Predictions of a model fitted to DFT for materials that may not exist (not calculations):

Compound	Functional	Remark	Electron Schottky barrier [eV]
P63/mmc MnAs(10-10) on P3121 GaPO4(10-12), fit 2	ML-r²SCAN+rVV10 with HSE06 band edges	this method failed a lab check	2.44